Estimates, from a fitted model

# ML-estimated band gap [eV]; ML-estimated highest phonon frequency [meV]; ML-estimated average atomic volume [Å^3]; ML-estimated bulk modulus [GPa]
NaGa3S5 is 3.52 52 22.3 33
LaRu0.03Ti0.97O3 is 0.21 82 12.38 150
Tl2In3CuSe6 is 1.34 28 27.6 30
Sr2CoFe2O6 is 1.83 84 12.92 120
Li3Al5ZnO10 is 6.67 98 9.24 140
RbV2Br3O13 is 2.39 120 15.67 23
Pt0.05Li0.95Si is 0.73 61 15.71 54
Dy2TeAs2 is 0.44 27 24.6 67
SrLa2Te5O14 is 3.83 95 16.21 50
SrBiTe3 is 0.32 17 34.5 33
YPd0.92Mn0.08Bi is 0.10 22 24.2 90
MnSbSCl2 is 2.25 44 24.0 30
F6H10N4PS2Tl is 4.02 350 11.49 16
Ba3B0.4Sb1.6S6 is 2.33 73 28.1 32
K0.8Rb0.2SbTe2 is 0.67 22 36.4 21
Cu2GePbS4 (Pmn21, orthorhombic) is 1.79 48 20.8 58
NaBiSO is 1.46 60 19.52 46
Si0.6Sn0.4P2 is 1.22 65 19.34 49
BaNd4Sb2S10 is 1.80 43 23.9 58
Cu6Ge7Te20 is 0.37 30 28.7 34
Cs2Ba3Si2S8 is 4.02 71 29.4 26
BaTiGe2O7 is 3.85 120 13.95 90
Mg0.18Cd0.82Se is 2.12 35 27.6 52
BC0.01N0.99 is 6.06 150 6.48 340
Ag5AlSb2Te7 is 0.58 33 28.7 32
GeIrS is 1.26 54 16.39 170
Be0.96Mn0.04SiAs2 is 1.63 68 18.87 90
Tl2Se0.25S0.75I6 (P21/c, monoclinic) is 1.68 35 39.1 14
La2Tm2V2O11 is 3.16 110 13.88 110
Cu6Si0.2GeP0.8S8 is 1.76 64 17.90 80
La1.84Nd0.16O3 is 5.30 67 17.36 120
Mg2Zn7S9 is 3.88 46 20.4 72